Machine-learning estimates, not calculations

## orthorhombic Sr2Nb2O7 (010) on tetragonal PrOI (001)
estimated r2SCAN+rVV10 results
work of separation W_sep: 0.3 J/m2

## face-centered cubic Rh (111) on hexagonal Zr5Ge3 (0001)
estimated r2SCAN+rVV10 results
work of separation W_sep: 4.2 J/m2

## rhombohedral PdCoO2 (01-15) on cementite-type Cr3C (001)
estimated r2SCAN+rVV10 results
work of separation W_sep: 4.5 J/m2

## P63/mmc NiAs(10-10) on Fm-3m Al(110)
estimated r2SCAN+rVV10 results
work of separation W_sep: 1.7 J/m2

## CrSi2-type NbGe2 (0001) on cubic ScPt3 (111)
estimated r2SCAN+rVV10 results
work of separation W_sep: 3.8 J/m2

## Cr (110) bonded to Ca-terminated orthorhombic perovskite-type CaSnO3 (010)
estimated r2SCAN+rVV10 results
remark: this method failed a lab check: a work of adhesion's change between two substrates
work of separation W_sep: 1.5 J/m2

## hexagonal PtSn (10-11) on orthorhombic HfSi (001)
estimated r2SCAN+rVV10 results
work of separation W_sep: 3.1 J/m2

## tetragonal Sn (110) on spinel MgSc2S4 (110)
estimated r2SCAN+rVV10 results
remark: this method failed a lab check: work of separation
work of separation W_sep: 0.7 J/m2

## hexagonal Ho (0001) on cubic InSb (111)A
estimated r2SCAN+rVV10 results
remark: this method failed a lab check: work of separation
work of separation W_sep: 2.2 J/m2

## trigonal PtSe2 (0001) on β-Co (111)
estimated r2SCAN+rVV10 results
work of separation W_sep: 1.7 J/m2

## Cmcm HfGe2(001) on P21/m ZrS3(001)
estimated r2SCAN+rVV10 results
remark: this method failed a lab check: work of separation
work of separation W_sep: 0.7 J/m2

## Fd-3m ZrW2(110) on P213 RuSi(110)
estimated r2SCAN+rVV10 results
remark: this method failed a lab check: work of separation
work of separation W_sep: 4.9 J/m2

## Nowotny–Juza LiZnN (110) on tetragonal KAlF4 (001)
estimated r2SCAN+rVV10 results
work of separation W_sep: 0.5 J/m2

## hexagonal Ti2AlC (0001) on monoclinic Sr2B2O5 (100)
estimated r2SCAN+rVV10 results
remark: this method failed a lab check: work of separation
work of separation W_sep: 1.1 J/m2

## rhombohedral NiCl2 (0001) on tetragonal Pr2O2Te (101)
estimated r2SCAN+rVV10 results
work of separation W_sep: 0.3 J/m2

## cubic Ir (111) on monoclinic MoO2 (10-1)
estimated r2SCAN+rVV10 results
work of separation W_sep: 2.5 J/m2

## hexagonal Ti (10-10) on tetragonal YSi2 (103)
estimated r2SCAN+rVV10 results
work of separation W_sep: 3.4 J/m2

## Rh(001) on NiSi2(110) (fluorite structure)
estimated r2SCAN+rVV10 results
remark: this method has passed no lab check, and failed one on pairs that react
work of separation W_sep: 4.7 J/m2

## hexagonal AuSn (0001) on cubic PmPo (100)
estimated r2SCAN+rVV10 results
work of separation W_sep: 1.4 J/m2

## cubic ZrRu (110) on orthorhombic CoGe2 (201)
estimated r2SCAN+rVV10 results
work of separation W_sep: 3.5 J/m2

## P6/mmm MgB2(0001) on P-31c Ti6O(0001)
estimated r2SCAN+rVV10 results
work of separation W_sep: 8.8 J/m2

## P4/mmm PdHg(101) on I4/mcm Fe2B(001)
estimated r2SCAN+rVV10 results
work of separation W_sep: 2.9 J/m2

## FeB-type TiB (101) on anti-ThCr2Si2-type Gd2BiO2 (101)
estimated r2SCAN+rVV10 results
work of separation W_sep: 2.9 J/m2

## Fm-3m Pt(111) on I4/mcm Zr2Si(001)
estimated r2SCAN+rVV10 results
work of separation W_sep: 5.6 J/m2